Q: What does an ML model of a dielectric-dependent hybrid + spin-orbit coupling give for a KTaO3/NaSbO3 heterostructure on LaAl0.25In0.75O3(001) (remark: this method failed a lab check)?
A: The band offset CBM(NaSbO3) − CBM(KTaO3) is -1.4 eV.

Q: What does an ML model of a dielectric-dependent hybrid + spin-orbit coupling give for a PbTiO3/Ba0.5Pb0.5Zr0.5Sn0.5O3 heterostructure on KTaO3(001) (remark: this method failed a lab check)?
A: The band offset CBM(Ba0.5Pb0.5Zr0.5Sn0.5O3) − CBM(PbTiO3) is 1.2 eV.

Q: What does an ML model of a dielectric-dependent hybrid + spin-orbit coupling give for a K0.5Na0.5Ta0.5Nb0.5O3/KTa0.5Nb0.5O3 heterostructure on SrTiO3(001) (remark: this method failed a lab check)?
A: The band offset CBM(KTa0.5Nb0.5O3) − CBM(K0.5Na0.5Ta0.5Nb0.5O3) is -0.2 eV.

Q: What does an ML model of a dielectric-dependent hybrid + spin-orbit coupling give for a Sr0.5Ca0.5TiO3/AgTaO3 heterostructure on BiAlO3(001) (remark: this method failed a lab check)?
A: The band offset CBM(AgTaO3) − CBM(Sr0.5Ca0.5TiO3) is 0.0 eV.

Q: What does an ML model of a dielectric-dependent hybrid + spin-orbit coupling give for Ba0.5Pb0.5Zr0.5Sn0.5O3/Ba0.5Sr0.5ZrO3 on SrTiO3(001) (remark: this method failed a lab check)?
A: The band offset CBM(Ba0.5Sr0.5ZrO3) − CBM(Ba0.5Pb0.5Zr0.5Sn0.5O3) is 0.5 eV.

Q: What does an ML model of a dielectric-dependent hybrid + spin-orbit coupling give for a Sr0.5Ca0.5SnO3/Sr0.5Pb0.5SnO3 heterostructure on SrSnO3(001) (remark: this method failed a lab check)?
A: The band offset CBM(Sr0.5Pb0.5SnO3) − CBM(Sr0.5Ca0.5SnO3) is 0.0 eV.

Task: estimate the ML model of a dielectric-dependent hybrid + spin-orbit coupling result for a β-Al0.75In0.5Ga0.75O3/β-Ga2O3 heterostructure on β-Al0.75In0.25GaO3(010) (remark: this method failed a lab check).
Answer: band offset CBM(β-Ga2O3) − CBM(β-Al0.75In0.5Ga0.75O3) 0.0 eV

Task: estimate the ML model of a dielectric-dependent hybrid + spin-orbit coupling result for KTa0.75Nb0.25O3/CaSnO3 on SrTiO3(001) (remark: this method failed a lab check).
Answer: band offset CBM(CaSnO3) − CBM(KTa0.75Nb0.25O3) 1.1 eV

Task: estimate the ML model of a dielectric-dependent hybrid + spin-orbit coupling result for a BaSn0.25Ti0.75O3/BaTiO3 heterostructure on NdScO3(001) (remark: this method failed a lab check).
Answer: band offset CBM(BaTiO3) − CBM(BaSn0.25Ti0.75O3) 0.0 eV

Task: estimate the ML model of a dielectric-dependent hybrid + spin-orbit coupling result for La0.5Y0.5Al0.5In0.5O3/CaTiO3 on SrTiO3(001) (remark: this method failed a lab check).
Answer: band offset CBM(CaTiO3) − CBM(La0.5Y0.5Al0.5In0.5O3) -2.4 eV

Task: estimate the ML model of a dielectric-dependent hybrid + spin-orbit coupling result for a K0.5Ag0.5TaO3/BiScO3 heterostructure on Ba0.5Pb0.5Hf0.25Ti0.75O3(001) (remark: this method failed a lab check).
Answer: band offset CBM(BiScO3) − CBM(K0.5Ag0.5TaO3) 0.6 eV

Task: estimate the ML model of a dielectric-dependent hybrid + spin-orbit coupling result for K0.5Ag0.5TaO3/NaSbO3 on BiGaO3(001) (remark: this method failed a lab check).
Answer: band offset CBM(NaSbO3) − CBM(K0.5Ag0.5TaO3) -1.1 eV

Task: estimate the ML model of a dielectric-dependent hybrid + spin-orbit coupling result for a β-AlGaO3/β-Al0.5In0.5GaO3 heterostructure on β-AlIn0.5Ga0.5O3(−201) (remark: this method failed a lab check).
Answer: band offset CBM(β-Al0.5In0.5GaO3) − CBM(β-AlGaO3) -0.6 eV

Q: What does an ML model of a dielectric-dependent hybrid + spin-orbit coupling give for a β-Al0.5In0.25Ga1.25O3/β-Al0.5In0.5GaO3 heterostructure on β-Al0.25In0.25Ga1.5O3(010) (remark: this method failed a lab check)?
A: The band offset CBM(β-Al0.5In0.5GaO3) − CBM(β-Al0.5In0.25Ga1.25O3) is -0.3 eV.

Task: estimate the ML model of a dielectric-dependent hybrid + spin-orbit coupling result for a BaZr0.75Hf0.25O3/Sr0.5Pb0.5HfO3 heterostructure on KTaO3(001) (remark: this method failed a lab check).
Answer: band offset CBM(Sr0.5Pb0.5HfO3) − CBM(BaZr0.75Hf0.25O3) -0.3 eV

Task: estimate the ML model of a dielectric-dependent hybrid + spin-orbit coupling result for a LaAl0.25Y0.75O3/Ca0.5Pb0.5Hf0.5Ge0.5O3 heterostructure on Ba0.5Sr0.5HfO3(001) (remark: this method failed a lab check).
Answer: band offset CBM(Ca0.5Pb0.5Hf0.5Ge0.5O3) − CBM(LaAl0.25Y0.75O3) -1.5 eV

Q: What does an ML model of a dielectric-dependent hybrid + spin-orbit coupling give for a SrHfO3/YLuO3 heterostructure on YLuO3(001) (remark: this method failed a lab check)?
A: The band offset CBM(YLuO3) − CBM(SrHfO3) is 0.9 eV.

Q: What does an ML model of a dielectric-dependent hybrid + spin-orbit coupling give for a Sr0.5Pb0.5Zr0.5Hf0.5O3/Sr0.5Ca0.5Sn0.25Ti0.75O3 heterostructure on SrTiO3(001) (remark: this method failed a lab check)?
A: The band offset CBM(Sr0.5Ca0.5Sn0.25Ti0.75O3) − CBM(Sr0.5Pb0.5Zr0.5Hf0.5O3) is -1.1 eV.

Task: estimate the ML model of a dielectric-dependent hybrid + spin-orbit coupling result for LaInO3/CaSn0.75Ge0.25O3 on CaTiO3(001) (remark: this method failed a lab check).
Answer: band offset CBM(CaSn0.75Ge0.25O3) − CBM(LaInO3) -1.0 eV

Q: What does an ML model of a dielectric-dependent hybrid + spin-orbit coupling give for a BaZr0.25Ti0.75O3/YSc0.5Lu0.5O3 heterostructure on NdScO3(001) (remark: this method failed a lab check)?
A: The band offset CBM(YSc0.5Lu0.5O3) − CBM(BaZr0.25Ti0.75O3) is 3.4 eV.

Q: What does an ML model of a dielectric-dependent hybrid + spin-orbit coupling give for a BiAl0.5Sc0.5O3/Ba0.5Pb0.5TiO3 heterostructure on SrHf0.5Sn0.5O3(001) (remark: this method failed a lab check)?
A: The band offset CBM(Ba0.5Pb0.5TiO3) − CBM(BiAl0.5Sc0.5O3) is -0.5 eV.

Q: What does an ML model of a dielectric-dependent hybrid + spin-orbit coupling give for an YAlO3/KNbO3 heterostructure on KNb0.5Sb0.5O3(001) (remark: this method failed a lab check)?
A: The band offset CBM(KNbO3) − CBM(YAlO3) is -3.6 eV.

Q: What does an ML model of a dielectric-dependent hybrid + spin-orbit coupling give for a La0.5Bi0.5AlO3/NaSbO3 heterostructure on Ca0.5Pb0.5Hf0.25Sn0.75O3(001) (remark: this method failed a lab check)?
A: The band offset CBM(NaSbO3) − CBM(La0.5Bi0.5AlO3) is -2.1 eV.

Task: estimate the ML model of a dielectric-dependent hybrid + spin-orbit coupling result for PbHf0.5Sn0.5O3/PbSnO3 on KTaO3(001) (remark: this method failed a lab check).
Answer: band offset CBM(PbSnO3) − CBM(PbHf0.5Sn0.5O3) -0.2 eV